According to ML-r²SCAN+rVV10, KRb3V4Ag8O16 [Pc] has a CBM effective mass of 1.21 m_e.

According to ML-r²SCAN, the francium tin oxide Fr2SnO3 [Cmcm] has an estimated band-gap energy of 2.80 eV.